ML-HSE predicts that SrCd2MoN4 [Pbca] has a predicted min. direct gap of 2.75 eV. ML-r²SCAN gives Y3Mn4N7 [R3] a cohesive energy per atom of 5.26 eV/atom.